Estimates, from a fitted model

Columns: ML-estimated C44 [GPa]; ML-estimated melting temperature [kelvin]; ML-estimated Debye temperature [K]; ML-estimated highest zone-center phonon frequency [cm^-1]; ML-estimated thermal conductivity κ [W/(cm K)]
Zn$_{2}$V$_{2}$CaO$_{8}$ (I4$_{1}$/acd) is 35 1300 420 905 0.0186
NdHf$_{0.97}$Nb$_{0.03}$O$_{3}$ (Pm$\bar{3}$m) is 74 2600 394 647 0.072
SrClH$_{0.06}$F$_{0.94}$ is 28 1200 306 435 0.0178
OsLa is 22 1800 167 238 0.141
Cs$_{3}$PSe$_{3}$ is 6.8 910 119 377 0.0051
Hf$_{0.66}$Y$_{0.34}$O$_{1.909}$ is 90 2700 476 794 0.0299
Cs2AlAgBr6 (Fm-3m) is 6.8 680 125 316 0.00331
K$_{4}$Al$_{2}$TeSe$_{4}$ is 8 1100 174 398 0.0069
K$_{2}$SCl$_{6}$ is 10 730 202 390 0.0097
Bi$_{7}$Mo$_{3}$ is 23 1000 158 187 0.0285